Neural-network predictions for real and hypothetical materials.

(La2O3)0.439(SiO2)0.561 glass; ML-r²SCAN (remark: a learned potential made the glass); estimated E_gap (incl. tail states): 4.41 eV
Cu2ZnSe4 (I41/amd); ML-r²SCAN; formation enthalpy: -0.27 eV per atom